Surrogate-model predictions

When Pa-3 PdSb2(111) on P-3m1 Ta2C(0001) is calculated with ML-r2SCAN+rVV10, the work of separation is 3.3 J/m².
We ran ML-r2SCAN+rVV10 on a film of cubic ScPd₃(100) on cubic AuZn(110) and found that its work of separation is 3 J/m².
We ran ML-r2SCAN+rVV10 on a film of tetragonal NbAs(001) on orthorhombic Ir₂Si(001) and found that its work of separation is 4.1 J/m².
We ran ML-r2SCAN+rVV10 on a film of hexagonal YGa₂(0001) on cubic CoSi(111) and found that its work of separation is 3.3 J/m².
We ran ML-r2SCAN+rVV10 on a film of cubic ThRh₃(110) on rhombohedral BaNiF₆(112̄0) (remark: this method failed a lab check: work of separation) and found that its work of separation is 3.6 J/m².
We ran ML-r2SCAN+rVV10 on Ca(001) on OsO2(110) (rutile structure) (remark: this method has passed no lab check, and failed one on pairs that react) and found that its work of separation is 3.3 J/m².
We ran ML-r2SCAN+rVV10 on a film of cubic AlAs(110) on rhombohedral RbHoSe₂(0001) and found that its work of separation is 0.2 J/m².
When MoO₂(010) with a Li(110) overlayer is calculated with ML-r2SCAN+rVV10 (remark: this method has passed no lab check, and failed one on pairs that react), the work of separation is 2.6 J/m².
When a film of hexagonal YbSi₂(112̄0) on rhombohedral PdCoO₂(011̄5) is calculated with ML-r2SCAN+rVV10, the work of separation is 3.1 J/m².
We ran ML-r2SCAN+rVV10 on Fm-3m Ni(110) on I4/mcm CuAl2(101) and found that its work of separation is 4.1 J/m².
When P63/m Nb3S4(10-10) on Immm Na2PtO2(011) is calculated with ML-r2SCAN+rVV10 (remark: this method failed a lab check: work of separation), the work of separation is 1.2 J/m².
We ran ML-r2SCAN+rVV10 on Fm-3m RbCl(100) on P-3m1 HfSe2(0001) and found that its work of separation is 0.2 J/m².
We ran ML-r2SCAN+rVV10 on a film of hexagonal ZrB₂(0001) on cubic ScPd₃(111) and found that its work of separation is 4.5 J/m².
We ran ML-r2SCAN+rVV10 on a film of hexagonal ZrB₂(0001) on hexagonal Nb₂AlC(0001) and found that its work of separation is 8.4 J/m².
When a film of cubic ZnSe(110) on tetragonal AlGaAs₂(112) [zincblende (110)] is calculated with ML-r2SCAN+rVV10, the work of separation is 1.4 J/m².
We ran ML-r2SCAN+rVV10 on Na₂O(111) with a Pt₃Sn(111) overlayer (remark: this method failed a lab check: a work of adhesion's change between two substrates) and found that its work of separation is 0.8 J/m².
We ran ML-r2SCAN+rVV10 on a film of orthorhombic TiSi(210) on tetragonal Nb₃Si(100) and found that its work of separation is 3.6 J/m².
When a film of hexagonal TiB₂(101̄2) on cubic TbHg(110) is calculated with ML-r2SCAN+rVV10, the work of separation is 3.1 J/m².
When a film of orthorhombic Cs₂P₃(111) on cubic C(111) is calculated with ML-r2SCAN+rVV10, the work of separation is 0.8 J/m².
When F-43m NiMnSb(110) on Im-3m Na(110) is calculated with ML-r2SCAN+rVV10, the work of separation is 1.2 J/m².
We ran ML-r2SCAN+rVV10 on Pnma LaGaO3(110) on Cmc21 Si2N2O(100) and found that its work of separation is 2.7 J/m².
When a film of orthorhombic ZrSi(001) on cubic CuAu₃(111) is calculated with ML-r2SCAN+rVV10, the work of separation is 2.8 J/m².
We ran ML-r2SCAN+rVV10 on a film of cubic MgAu(111) on cubic ZrO₂(111) (remark: this method failed a lab check: work of separation) and found that its work of separation is 1 J/m².
When Cmcm NiB(111) on Pbcn W2C(111) is calculated with ML-r2SCAN+rVV10, the work of separation is 4.1 J/m².